A fitted model's guesses for possibly hypothetical materials:

ML-DFT (r2SCAN) predicts that SrGeV2O8 in C2/c, #15 has a F_vib including zero-point energy at 200 K of 65.3 meV/atom. ML-DFT (r2SCAN) predicts that CuH29C21N7O12 in P21, #4 has a F_vib including zero-point energy at 200 K of 198.7 meV/atom. ML-r2SCAN+U predicts that MgMoTaO6 in C2/c, #15 has a F_vib including zero-point energy at 200 K of 61.6 meV/atom. ML-DFT (r2SCAN) gives Tb2Y2NbInO10 in C2/m, #12 a F_vib including zero-point energy at 200 K of 48.5 meV/atom. ML-r2SCAN+U gives Li5GaCl8 in Cmmm, #65 a F_vib including zero-point energy at 200 K of 16.9 meV/atom. ML-DFT (r2SCAN) predicts that PbAuO3 in P21/c, #14 has a F_vib including zero-point energy at 200 K of 34.1 meV/atom. ML-r2SCAN+U predicts that Ca4Zn2As3Ru3O18 in P21/m, #11 has a F_vib including zero-point energy at 200 K of 56.8 meV/atom. ML-DFT (r2SCAN) gives CuZnF4 in C2/c a F_vib including zero-point energy at 200 K of 34.2 meV/atom. ML-r2SCAN+rVV10 predicts that BaMgBeTe3 in Cmcm has a F_vib including zero-point energy at 200 K of -5.1 meV/atom. ML-DFT (r2SCAN) gives Mg3SnRu5Pt in Fm-3m, #225 a F_vib including zero-point energy at 200 K of 17.1 meV/atom. ML-r2SCAN+rVV10 gives In2SnF6 in Fmmm, #69 a F_vib including zero-point energy at 200 K of 12.4 meV/atom. ML-DFT (r2SCAN) predicts that ZnCd2Se3 in Imm2, #44 has a F_vib including zero-point energy at 200 K of -9.2 meV/atom. ML-r2SCAN+rVV10 gives Mg3HgSe4 in P-43m a F_vib including zero-point energy at 200 K of 2.4 meV/atom. ML-r2SCAN+U gives Ac2GdTi3P6O21 in P23, #195 a F_vib including zero-point energy at 200 K of 76.2 meV/atom. ML-DFT (r2SCAN) gives CaCoAlS4 in Cmcm, #63 a F_vib including zero-point energy at 200 K of 29.7 meV/atom. ML-r2SCAN+rVV10 predicts that CuSbS2 in Pmn21, #31 has a F_vib including zero-point energy at 200 K of 6.4 meV/atom. ML-DFT (r2SCAN) predicts that Ba3WO6 in P3, #143 has a F_vib including zero-point energy at 200 K of 31.1 meV/atom. ML-r2SCAN+rVV10 predicts that ReNBr4 in I4 has a F_vib including zero-point energy at 200 K of 5.9 meV/atom. ML-DFT (r2SCAN) gives Pt2CuGa in P4/mmm a F_vib including zero-point energy at 200 K of -2.9 meV/atom. ML-DFT (r2SCAN) gives YZnScS4 in Imma, #74 a F_vib including zero-point energy at 200 K of 20.1 meV/atom. ML-DFT (r2SCAN) predicts that Mn2Ag10Ir3CF26 in P63/m, #176 has a F_vib including zero-point energy at 200 K of 20.8 meV/atom. ML-DFT (r2SCAN) predicts that Mg9Sn2Sb in Pm-3n, #223 has a F_vib including zero-point energy at 200 K of 5.2 meV/atom. ML-DFT (r2SCAN) gives BaSnIrO6 in P312, #149 a F_vib including zero-point energy at 200 K of 49.3 meV/atom. ML-DFT (r2SCAN) gives Ti(P2S6)2 in I41/a, #88 a F_vib including zero-point energy at 200 K of 33.6 meV/atom.